Estimated by a model fitted to DFT

tetragonal Mo$_{2}$B(001)/tetragonal CdZnTe$_{2}$(001) [zincblende (100)] interface / ML-estimated r²SCAN+rVV10 (remark: this method failed a lab check: work of separation) / work of separation 2.25 J/m²